Estimated by a model fitted to DFT

[estimated r²SCAN+rVV10] PdTe (0001) [P6_3/mmc] on a MnPt (101) [P4/mmm] substrate: interfacial work of separation = 2.18 J/m²